Surrogate-model predictions for real and hypothetical materials.

With ML-r²SCAN+rVV10 with HSE06 band edges, we obtain for I vacancy in ZrNI (space group P4/nmm) (remark: further charges may be stable) an E(0/-) - E_VBM of 2.15 eV. With ML-HSE06 on a learned potential's paths, we obtain for O vacancy hopping in In6MoO12 (space group R-3, rhombohedral) (ion charge: -2, path: the easiest) a migration barrier of 0.87 eV. With ML-DFT-r2SCAN, we obtain for Mg3Sr on amorphous ZrO2 (remark: a learned potential made the glass) a work of adhesion Wad for rigid separation of 2.27 J/m^2. With ML-DFT-r2SCAN, we obtain for BaSrCuO3 (space group C2/m) (remark: without LO-TO splitting) a highest optical phonon frequency at Γ of 516 cm-1. Calculations on a-Ga0.7Ge0.17W0.13O1.78 with ML-DFT-r2SCAN (remark: a learned potential made the glass) yield a total dielectric constant (electronic + ionic) of 10.0. With ML-DFT-r2SCAN, we obtain for PtBi2 (platinum dibismuthide) (space group C2/m, monoclinic) a resistivity ρ at 300 K of 33.0 uOhm cm. With ML-r²SCAN+rVV10, we obtain for C16H15Cl2NO2P (space group P-1) a ΔEf of -0.20 eV atom⁻¹. With ML-G0W0 with spin-orbit coupling, we obtain for Ba2As7Br (space group P21/m) an estimated bandgap energy of 1.97 eV. With ML-DFT-r2SCAN, we obtain for La2GeAl3 (space group R-3m, rhombohedral) a compression modulus of 72 GPa. Calculations on Ni5Rh6 (space group P-1, triclinic) with ML-r²SCAN+rVV10 yield an estimated bandgap energy of 0.00 eV. With ML-r²SCAN+rVV10, we obtain for a-Si0.42Ga0.26In0.21Sn0.11O1.765 (remark: a learned potential made the glass) a density ρ of 4.36 g/cc. Calculations on the (10-1) surface of RbVCl6 (space group C2/c) with ML-r²SCAN+rVV10 yield a valence band maximum below the vacuum level of 7.53 eV. With ML-DFT-r2SCAN, we obtain for a Fe3W/ZrO2 gate stack (remark: a learned potential made the glass; this method failed a lab check) an EWF of 4.24 eV. With ML-r²SCAN, quasi-harmonic to first order, we obtain for La2Pt4Zn3Al (space group P-4m2, tetragonal) a mean linear thermal expansion coefficient at room temperature from r2SCAN of 11.8 10⁻⁶/K. Calculations on MnScTiO5 (space group P2_1/m, monoclinic) with ML-r²SCAN+U and HSE06 yield a static k value of 19.6. With ML-DFT-r2SCAN, we obtain for Sr2Nb6OF16 (space group I4/m, tetragonal) an electron effective mass m* of 17.0 mₑ. With ML-r²SCAN+rVV10 with HSE06 band edges, we obtain for B3 AlSb(110) contacted by hexagonal NbN(10-10), fit 2 (remark: this method failed a lab check) an electron Schottky barrier of 0.92 eV. With ML-r²SCAN+U, we obtain for a neutral O vacancy defect in monazite-type strontium chromate(VI) (at the O-rich extreme) a formation energy E_f of 3.13 eV. Calculations on OsSiBi (space group P21/c) with ML-DFT-HSE06 yield an optical dielectric constant of 19.8. With ML-r²SCAN+rVV10 with HSE06 band edges, we obtain for Pt(001) on LaAlO3(10−14) (rhombohedral perovskite structure) an electron Schottky barrier of 2.37 eV. With ML-DFT-r2SCAN, we obtain for Ag2HfRuO5 (space group P2_1, monoclinic) an estimated bandgap energy of 0.15 eV. With ML-r²SCAN and r²SCAN+rVV10, we obtain for Sr10CaMnTe12 (space group R3m, rhombohedral) an optical dielectric constant of 5.63. Calculations on interstitial Zn in Zn2PtO4 (space group Pbcn, orthorhombic) with ML-r²SCAN with HSE06 band edges (remark: further charges may be stable) yield an E(+/0) - E_VBM of 2.10 eV. Calculations on Y4Cu2Ni3Pt2 (space group P4/mmm, tetragonal) with ML-DFT-r2SCAN yield an unscreened plasma frequency of 3.63 eV. With ML-r²SCAN+rVV10 with HSE06 band edges, we obtain for a substitutional Fe impurity at the In site in BiInSe3 (space group R3m, rhombohedral) (remark: further charges may be stable) an E(0/-) - E_VBM of 0.54 eV. Calculations on MnSi on diamond(110) with ML-r²SCAN with HSE06 band edges (remark: this method failed a lab check) yield an electron Schottky barrier of 4.29 eV. Calculations on the Cu(Sb) alloy at 750 K with ML-DFT-r2SCAN yield a GB segregation free energy of -0.71 eV. Calculations on a-Ge0.77B0.23O1.885 with ML-DFT-r2SCAN (remark: a learned potential made the glass) yield a total dielectric constant (electronic + ionic) of 5.17. Calculations on the AgNbO3/PbTiO3 heterojunction on KNbO3(001) with an ML model of a dielectric-dependent hybrid + SOC (remark: this method failed a lab check) yield a CBO (PbTiO3 relative to AgNbO3) of 0.45 eV. With ML-DFT-r2SCAN, we obtain for the (110) Ta2VIr surface (space group Fm-3m, cubic) a WF of 4.69 eV. With ML-DFT-r2SCAN, we obtain for AlGaN2(10-10) contacted by RuSb a specific interfacial energy of 2.04 J/m^2. With ML-DFT-HSE06, we obtain for a substitutional Cr impurity at the Ga site in Ga2S3 (digallium trisulfide) (space group Imm2, orthorhombic) (remark: further charges may be stable) an E(0/-) - E_VBM of 1.07 eV.